ZnTe/Cd0.4375Mg0.5625Se on ZnTe(001)
functional: ML-HSE06 + spin-orbit coupling
remark: this method failed a lab check
electron barrier from the first layer into the second: -0.82 eV

In0.0625Al0.6875Ga0.25Sb/AlAs0.4375Sb0.5625 on InP(001)
functional: ML-HSE06 + spin-orbit coupling
remark: this method failed a lab check
electron barrier from the first layer into the second: -0.01 eV

interface of InAlAs (In fraction 0.1875) with Al0.6875Ga0.3125As0.4375P0.5625 on GaAs(001)
functional: ML-HSE06 + spin-orbit coupling
remark: this method failed a lab check
electron barrier from the first layer into the second: -0.16 eV

interface of SiGe (Ge fraction 0.21875) with Ge on Ge(110)
functional: ML-HSE06 + spin-orbit coupling
remark: this method failed a lab check
electron barrier from the first layer into the second: 0.33 eV

interface of GaAs0.125P0.5625Sb0.3125 with InAlP (In fraction 0.5) on AlAs0.6875Sb0.3125(110)
functional: ML-HSE06 + spin-orbit coupling
remark: this method failed a lab check
electron barrier from the first layer into the second: 0.12 eV

interface of GaAsSb (Sb fraction 0.8125) with InAlSb (In fraction 0.125) on GaAs0.625P0.375(001)
functional: ML-HSE06 + spin-orbit coupling
remark: this method failed a lab check
electron barrier from the first layer into the second: -0.32 eV

interface of SiSn (Sn fraction 0.0625) with Ge on Si0.5Ge0.5(001)
functional: ML-HSE06 + spin-orbit coupling
remark: this method failed a lab check
electron barrier from the first layer into the second: 0.54 eV

interface of InAsSb (Sb fraction 0.25) with InAlAs (In fraction 0.4375) on InP(110)
functional: ML-HSE06 + spin-orbit coupling
remark: this method failed a lab check
electron barrier from the first layer into the second: 0.57 eV

interface of AlAsSb (Sb fraction 0.125) with In0.75Ga0.25As0.5P0.5 on GaAs(001)
functional: ML-HSE06 + spin-orbit coupling
remark: this method failed a lab check
electron barrier from the first layer into the second: -0.38 eV

AlAs0.875Sb0.125/In0.5Al0.5As0.625Sb0.375 on GaAs(001)
functional: ML-HSE06 + spin-orbit coupling
remark: this method failed a lab check
electron barrier from the first layer into the second: 0.01 eV

interface of InAsP (P fraction 0.875) with InGaAs (In fraction 0.9375) on GaAs(001)
functional: ML-HSE06 + spin-orbit coupling
remark: this method failed a lab check
electron barrier from the first layer into the second: -0.39 eV

interface of InPSb (Sb fraction 0.0625) with CdMgSe (Cd fraction 0.3125) on InP(110)
functional: ML-HSE06 + spin-orbit coupling
remark: this method failed a lab check
electron barrier from the first layer into the second: 0.42 eV

In0.0625Al0.875Ga0.0625As/AlAs0.8125Sb0.1875 on Hg0.5Mg0.5S(110)
functional: ML-HSE06 + spin-orbit coupling
remark: this method failed a lab check
electron barrier from the first layer into the second: -0.06 eV

interface of In0.75Al0.25As0.3125P0.125Sb0.5625 with InAlSb (In fraction 0.3125) on MgSe0.1875Te0.8125(110)
functional: ML-HSE06 + spin-orbit coupling
remark: this method failed a lab check
electron barrier from the first layer into the second: 0.97 eV

In0.25Ga0.75As/In0.25Al0.5Ga0.25P on GaAs(001)
functional: ML-HSE06 + spin-orbit coupling
remark: this method failed a lab check
electron barrier from the first layer into the second: 0.28 eV

interface of SiGe (Ge fraction 0.1875) with Ge on GaAs(001)
functional: ML-HSE06 + spin-orbit coupling
remark: this method failed a lab check
electron barrier from the first layer into the second: 0.57 eV